Machine-learning estimates for real and hypothetical materials.

[ML-r²SCAN] GeNbSbO5 in P-4m2, (001) surface, from the bulk band edges: ionization potential = 5.18 eV
[ML-r²SCAN] yttrium fluorosulfide in No. 12, (30-1) surface, from the bulk band edges: ionization potential = 6.33 eV
[ML-HSE] Cs2F4Mg in No. 139, (116) surface, from the bulk band edges: ionization potential = 7.94 eV
[ML-r2SCAN+rVV10] ordered Mg0.4Cd0.6Te0.2S0.8 in No. 119, (112) surface, from the bulk band edges: ionization potential = 5.43 eV
[ML-HSE] Fe2MgO9P2 in No. 62, (100) surface, from the bulk band edges: ionization potential = 9.42 eV
[ML-r2SCAN+U] F2O3Y2Zn in No. 119, (001) surface, from the bulk band edges: ionization potential = 6.69 eV
[ML-r²SCAN] AgGaHg2Se4 in No. 121, (101) surface, from the bulk band edges: ionization potential = 5.58 eV
[ML-HSE] manganese tungstate in No. 14, (11-1) surface, from the bulk band edges: ionization potential = 6.89 eV
[ML-r²SCAN] CdO3Pd in No. 63, (100) surface, from the bulk band edges: ionization potential = 6.11 eV
[ML-r²SCAN] Ge2O48Si21Tc in No. 1, (001) surface, from the bulk band edges: ionization potential = 7.05 eV
[ML-r2SCAN+rVV10] As2BaMg2 in No. 164, (10-12) surface, from the bulk band edges: ionization potential = 3.96 eV
[ML-r²SCAN] CaCrO6Te in No. 149, (11-1) surface, from the bulk band edges: ionization potential = 6.32 eV
[ML-r²SCAN] BiO6Sr2V in No. 36, (110) surface, from the bulk band edges: ionization potential = 5.04 eV
[ML-HSE] Pb5Bi2S8 in C2/m, (20-3) surface, from the bulk band edges: ionization potential = 4.98 eV
[ML-r2SCAN+U] B3Co3N2O12P3 in No. 11, (001) surface, from the bulk band edges: ionization potential = 7.25 eV
[ML-HSE] LiNb3O8 in P21/c, (10-1) surface, from the bulk band edges: ionization potential = 9.46 eV